- film of Ti3Nb on HfO2: ML-r2SCAN (remark: a learned potential made the glass) W_sep (unrelaxed) 4.01 J/m^2
- film of crystalline Hf3TiC4 on Al2O3, interfacial oxygen 4.5 nm⁻²: ML-r2SCAN (remark: a learned potential made the glass) W_sep (unrelaxed) 2.93 J/m^2
- film of crystalline Sr3Ir on ZrO2: ML-r2SCAN (remark: a learned potential made the glass) W_sep (unrelaxed) 3.00 J/m^2
- film of crystalline NbMgN2 on HfO2, interfacial oxygen 4.5 nm⁻²: ML-r2SCAN (remark: a learned potential made the glass) W_sep (unrelaxed) 4.89 J/m^2
- film of CaIn on HfO2, interfacial oxygen 4.5 nm⁻²: ML-r2SCAN (remark: a learned potential made the glass) W_sep (unrelaxed) 3.18 J/m^2
- film of IrZn on ZrO2: ML-r2SCAN (remark: a learned potential made the glass) W_sep (unrelaxed) 1.44 J/m^2
- film of crystalline AgMo on ZrO2: ML-r2SCAN (remark: a learned potential made the glass) W_sep (unrelaxed) 1.58 J/m^2
- Nb3Sn on amorphous ZrO2: ML-r2SCAN (remark: a learned potential made the glass) W_sep (unrelaxed) 1.59 J/m^2